| compound | method | remark | effective work function [eV] |
|---|---|---|---|
| Hf3Pb on an Al2O3 substrate | ML-r2SCAN meta-GGA | a learned potential made the glass; this method failed a lab check | 3.84 |
| Al3Tl on a HfO2 substrate, with 4.5 O/nm² at the interface | ML-r2SCAN meta-GGA | a learned potential made the glass; this method failed a lab check | 3.56 |
| Re3Mn on amorphous HfSiO4 with 7 O/nm² between them | ML-r2SCAN meta-GGA | a learned potential made the glass; this method failed a lab check | 5.15 |
| crystalline HfW on amorphous SiO2 | ML-r2SCAN meta-GGA | a learned potential made the glass; this method failed a lab check | 3.85 |
| Zn on a HfO2 substrate, with 7 O/nm² at the interface | ML-r2SCAN meta-GGA | a learned potential made the glass; this method failed a lab check | 4.36 |
| Pd3Mg on a HfSiO4 substrate | ML-r2SCAN meta-GGA | a learned potential made the glass; this method failed a lab check | 4.57 |
| largely disordered AgAl on amorphous HfO2 | ML-r2SCAN meta-GGA | a learned potential made the glass; this method failed a lab check | 3.53 |
| Hf3Al on a SiO2 substrate | ML-r2SCAN meta-GGA | a learned potential made the glass; this method failed a lab check | 3.82 |
| Be3Ta on a HfO2 substrate, with 4.5 O/nm² at the interface | ML-r2SCAN meta-GGA | a learned potential made the glass; this method failed a lab check | 3.73 |
| crystalline Ta3TiN4 on amorphous ZrO2 | ML-r2SCAN meta-GGA | a learned potential made the glass; this method failed a lab check | 3.97 |
| PtZr3 on a HfSiO4 substrate, with 7 O/nm² at the interface | ML-r2SCAN meta-GGA | a learned potential made the glass; this method failed a lab check | 3.92 |
| MoTc on amorphous HfO2 | ML-r2SCAN meta-GGA | a learned potential made the glass; this method failed a lab check | 3.95 |